Rough figures, taken from calculations and perturbed at random.

[approximate HSE] The metastable E_c − ε(2−/3−) for the O_i–O_N pair in β-Si3N4 is about 1.6 eV.
The hole Schottky barrier for the interface between Pd2Ga and GaN(0001) (remark: this method failed its lab check), according to approximate r2SCAN with HSE06 band edges, is 1.72 eV.
The short answer is that the approximate HSE06 with spin–orbit coupling VBO (In0.4375Al0.5625As − In0.5625Al0.4375As0.5625P0.4375) for the In0.4375Al0.5625As/In0.5625Al0.4375As0.5625P0.4375 heterojunction (substrate: InP(110)) is 0.0 eV.
Turning to interstitial F in monoclinic ZrO2 (P21/c) (remark: the host may rearrange around F_i(0); F_i can rearrange into a lower defect), the approximate PBE0 ε(0/−) − E_v amounts to 1.6 eV.
